chalcopyrite silver gallium ditelluride (calculated at 300 K) was studied in ML-r²SCAN, where its isotope-pure lattice thermal conductivity (LTC) equals 1.8 W m⁻¹ K⁻¹.
AgScTiS₄ [No. 74] (calculated at 300 K) was studied in ML-r²SCAN, where its isotope-pure lattice thermal conductivity (LTC) equals 2.0 W m⁻¹ K⁻¹.
Within ML-r²SCAN, Li₃Mn₂PtPbO₉ [No. 8] is found to have an isotopically pure average lattice thermal conductivity at room temperature (r2SCAN, BTE) of 6 W m⁻¹ K⁻¹.
NaGa₂AsO₂ [No. 119] was studied in ML-r²SCAN+rVV10, where its isotopically pure average lattice thermal conductivity at room temperature (r2SCAN, BTE) equals 10 W m⁻¹ K⁻¹.
Within ML-r²SCAN+rVV10, Sb₂S₃ (diantimony trisulfide) [No. 12] (calculated at 300 K) is found to have an isotope-pure lattice thermal conductivity (LTC) of 1.4 W m⁻¹ K⁻¹.
Within ML-r²SCAN, Na4Li5(BSe3)3 [C2/c] (at 300 K) is found to have an isotope-pure lattice thermal conductivity (LTC) of 0.5 W m⁻¹ K⁻¹.
Within ML-r²SCAN, Na₂PdSeS [No. 36] (calculated at 300 K) is found to have an isotope-pure lattice thermal conductivity (LTC) of 2.2 W m⁻¹ K⁻¹.
Within ML-r²SCAN+rVV10, AgTiO(PO4) [C2/c] (at 300 K) is found to have an isotope-pure lattice thermal conductivity (LTC) of 2.2 W m⁻¹ K⁻¹.